A fitted model's guesses for materials that may not exist (not simulated directly).

cubic YMg(100)/cubic Na2Se(110), lattice match 3 was studied in ML-r2SCAN+rVV10 with HSE06 band edges (remark: this method failed a lab check), where its electron Schottky barrier equals 0.10 eV.

cubic Ir(111)/rhombohedral InF3(01-12) was studied in ML-r2SCAN+rVV10 with HSE06 band edges (remark: this method failed a lab check), where its electron Schottky barrier equals 1.59 eV.

P6/mmm SrAg5(0001) on P63/mmc MoTe2(0001) was studied in ML-r2SCAN+rVV10 with HSE06 band edges (remark: this method failed a lab check), where its electron Schottky barrier equals 0.29 eV.

Within ML-r2SCAN+rVV10 with HSE06 band edges, trigonal PtSe2(0001)/cubic CaO(100) (remark: this method failed a lab check) is found to have an electron Schottky barrier of 4.25 eV.

cubic Au(100)/trigonal CaSb2O6(10-11) was studied in ML-r2SCAN+rVV10 with HSE06 band edges (remark: this method failed a lab check), where its electron Schottky barrier equals 1.56 eV.

Within ML-r2SCAN+rVV10 with HSE06 band edges, orthorhombic NiSi(001)/orthorhombic LaLuO3(100) (remark: this method failed a lab check) is found to have an electron Schottky barrier of 2.59 eV.

cubic ScPd3(110)/tetragonal ZnF2(101) was studied in ML-r2SCAN+rVV10 with HSE06 band edges (remark: this method failed a lab check), where its electron Schottky barrier equals 1.19 eV.

Within ML-r2SCAN+rVV10 with HSE06 band edges, cubic MgAg(100)/orthorhombic CaZrO3(100) (remark: this method failed a lab check) is found to have an electron Schottky barrier of 0.77 eV.

Fd-3m TiW(111) [bcc (111)] on F-43m GaAs(111)B was studied in ML-r2SCAN+rVV10 with HSE06 band edges (remark: this method failed a lab check), where its electron Schottky barrier equals 0.80 eV.

Within ML-r2SCAN+rVV10 with HSE06 band edges, rhombohedral Pt2Te3(0001)/rhombohedral CdCN2(11-20) (remark: this method failed a lab check) is found to have an electron Schottky barrier of 2.96 eV.

monoclinic TaTe2(20-1)/cubic InAs(110) was studied in ML-r2SCAN+rVV10 with HSE06 band edges (remark: this method failed a lab check), where its electron Schottky barrier equals -0.09 eV.

Within ML-r2SCAN+rVV10 with HSE06 band edges, P63/mmc Ti(0001) on F-43m LiZnP(110) (remark: this method failed a lab check) is found to have an electron Schottky barrier of 0.54 eV.

Within ML-r2SCAN+rVV10 with HSE06 band edges, cubic Pt(100)/hexagonal Al4SiC4(10-10) (remark: this method failed a lab check) is found to have an electron Schottky barrier of 1.08 eV.

Within ML-r2SCAN+rVV10 with HSE06 band edges, I4/mcm Ta2Ni(211) on R-3 In6WO12(0001) (remark: this method failed a lab check) is found to have an electron Schottky barrier of -0.05 eV.

hexagonal La(0001)/rhombohedral GeTe(11-20) was studied in ML-r2SCAN+rVV10 with HSE06 band edges (remark: this method failed a lab check), where its electron Schottky barrier equals 0.41 eV.

cubic PdAs2(100)/trigonal HfSe2(0001) was studied in ML-r2SCAN+rVV10 with HSE06 band edges (remark: this method failed a lab check), where its electron Schottky barrier equals 0.27 eV.

hexagonal Hf(10-11)/cubic HoNiSb(100) was studied in ML-r2SCAN+rVV10 with HSE06 band edges (remark: this method failed a lab check; 4f levels left out), where its electron Schottky barrier equals 0.15 eV.

tetragonal NbGa3(001)/cubic SrF2(111) was studied in ML-r2SCAN+rVV10 with HSE06 band edges (remark: this method failed a lab check), where its electron Schottky barrier equals 2.74 eV.

Within ML-r2SCAN+rVV10 with HSE06 band edges, P63/mmc Ti2AlN(10-10) on Pca21 ZrO2(110) (remark: this method failed a lab check) is found to have an electron Schottky barrier of 1.07 eV.

Fm-3m Co2MnSn(100) on Pm-3m SrTiO3(110) was studied in ML-r2SCAN+rVV10 with HSE06 band edges (remark: this method failed a lab check), where its electron Schottky barrier equals 0.21 eV.

orthorhombic IrSi(010)/monoclinic Ba2TiO4(10-1) was studied in ML-r2SCAN+rVV10 with HSE06 band edges (remark: this method failed a lab check), where its electron Schottky barrier equals 2.00 eV.

Within ML-r2SCAN+rVV10 with HSE06 band edges, P4/mmm TaRu(101) on Pm-3m UO3(100) (remark: this method failed a lab check) is found to have an electron Schottky barrier of 0.34 eV.

Within ML-r2SCAN+rVV10 with HSE06 band edges, Fm-3m Au(110) on F-43m GaP(110) (remark: this method failed a lab check) is found to have an electron Schottky barrier of 1.36 eV.

hexagonal Nb2AlC(0001)/hexagonal CrSi2(10-10) was studied in ML-r2SCAN+rVV10 with HSE06 band edges (remark: this method failed a lab check), where its electron Schottky barrier equals 1.08 eV.